amorphous zirconia–BiSn interface; ML-DFT (r2SCAN) (remark: a learned potential made the glass; this method failed a lab check); eWF 4.34 eV
amorphous alumina–largely disordered lutetium interface, interfacial oxygen 4.5 nm⁻²; ML-DFT (r2SCAN) (remark: a learned potential made the glass; this method failed a lab check); eWF 3.23 eV
Ba3Ni on amorphous Al2O3; ML-DFT (r2SCAN) (remark: a learned potential made the glass; this method failed a lab check); eWF 3.23 eV
amorphous hafnium oxide–crystalline Y3HfN4 interface; ML-DFT (r2SCAN) (remark: a learned potential made the glass; this method failed a lab check); eWF 3.36 eV
amorphous hafnium oxide–crystalline IrNi interface; ML-DFT (r2SCAN) (remark: a learned potential made the glass; this method failed a lab check); eWF 4.89 eV
amorphous zirconia–Au3Tl interface; ML-DFT (r2SCAN) (remark: a learned potential made the glass; this method failed a lab check); eWF 4.37 eV
CoGa on amorphous ZrO2; ML-DFT (r2SCAN) (remark: a learned potential made the glass; this method failed a lab check); eWF 4.03 eV
amorphous alumina–Ta3Ca interface; ML-DFT (r2SCAN) (remark: a learned potential made the glass; this method failed a lab check); eWF 3.28 eV
amorphous hafnium silicate–largely disordered AlMg interface; ML-DFT (r2SCAN) (remark: a learned potential made the glass; this method failed a lab check); eWF 3.68 eV
amorphous alumina–MgIr interface; ML-DFT (r2SCAN) (remark: a learned potential made the glass; this method failed a lab check); eWF 3.48 eV
Mo3Ni on amorphous HfO2; ML-DFT (r2SCAN) (remark: a learned potential made the glass; this method failed a lab check); eWF 3.95 eV
amorphous hafnium oxide–Nb3Ti interface; ML-DFT (r2SCAN) (remark: a learned potential made the glass; this method failed a lab check); eWF 3.69 eV
amorphous hafnium oxide–Co3Ag interface, interfacial oxygen 2 nm⁻²; ML-DFT (r2SCAN) (remark: a learned potential made the glass; this method failed a lab check); eWF 4.54 eV
amorphous zirconia–AuLu interface, interfacial oxygen 4.5 nm⁻²; ML-DFT (r2SCAN) (remark: a learned potential made the glass; this method failed a lab check); eWF 3.58 eV
amorphous zirconia–CoZr interface; ML-DFT (r2SCAN) (remark: a learned potential made the glass; this method failed a lab check); eWF 3.72 eV
crystalline MoCr on amorphous ZrO2 with 2 O/nm² between them; ML-DFT (r2SCAN) (remark: a learned potential made the glass; this method failed a lab check); eWF 3.96 eV
amorphous alumina–crystalline PdBiN2 interface; ML-DFT (r2SCAN) (remark: a learned potential made the glass; this method failed a lab check); eWF 4.22 eV
amorphous hafnium oxide–ZnSi interface, interfacial oxygen 2 nm⁻²; ML-DFT (r2SCAN) (remark: a learned potential made the glass; this method failed a lab check); eWF 3.90 eV
crystalline Hf3Tl on amorphous Al2O3 with 4.5 O/nm² between them; ML-DFT (r2SCAN) (remark: a learned potential made the glass; this method failed a lab check); eWF 3.64 eV
amorphous silica–crystalline vanadium interface; ML-DFT (r2SCAN) (remark: a learned potential made the glass; this method failed a lab check); eWF 3.90 eV
amorphous silica–MnTi interface; ML-DFT (r2SCAN) (remark: a learned potential made the glass; this method failed a lab check); eWF 3.71 eV
amorphous alumina–AuTc interface; ML-DFT (r2SCAN) (remark: a learned potential made the glass; this method failed a lab check); eWF 4.70 eV
Al3Be on amorphous HfO2 with 4.5 O/nm² between them; ML-DFT (r2SCAN) (remark: a learned potential made the glass; this method failed a lab check); eWF 3.53 eV
V3Ba on amorphous SiO2; ML-DFT (r2SCAN) (remark: a learned potential made the glass; this method failed a lab check); eWF 2.87 eV